# A fitted model's guesses for materials that may not exist

La2Hf3Sn3F30 (space group R32); ML-DFT-r2SCAN; electronic contribution to the dielectric constant: 2.18
Cs$_{2}$YP$_{2}$S$_{7}$ (space group C2, no. 5), Vac$_{\mathrm{S}}$ (q = 0), S-rich regime; ML-DFT-r2SCAN; ΔE$_{f}$: 1.19 eV
ZrPt$_{2}$Al$_{2}$ (01$\bar{1}$1) (space group P$\bar{3}$m1, no. 164); an ML model of the study of adsorption in HSE06+D4 (starting from r²SCAN's structures); HSE06-D4 adsorption energy of OH: -1.65 eV
BeCo on InGaAs2(001); ML-DFT-r2SCAN; interface energy E$_{int}$: 1.13 J/m^2